Surrogate-model predictions

With ML-r2SCAN+rVV10, we obtain for an orthorhombic BaCu2Se2(101)/rhombohedral Ba2NF(0001) junction an interfacial work of separation of 1.1 J/m2.
With ML-r2SCAN+rVV10, we obtain for a tetragonal W5Si3(101)/orthorhombic Mg2PN3(100) junction (remark: this method failed a lab check: work of separation) an interfacial work of separation of 2 J/m2.
Calculations on an orthorhombic PbBi2S4(001)/cubic CsCl(100) junction with ML-r2SCAN+rVV10 yield an interfacial work of separation of 0.3 J/m2.
Calculations on a tetragonal Zr3Te(100)/tetragonal GeO2(100) junction with ML-r2SCAN+rVV10 (remark: this method failed a lab check: work of separation) yield an interfacial work of separation of 2 J/m2.